# Predictions of a model fitted to DFT for materials that may not exist (not calculations)

- Ru₈Ir₁₅Ag₉ (#187): ML-r2SCAN shear elastic modulus 100 GPa